Estimates from a network trained on simulations for possibly hypothetical materials

ML-r²SCAN+rVV10 gives monolayer MoSe2 on RhTe2 a unrelaxed work of separation of 0.33 J/m².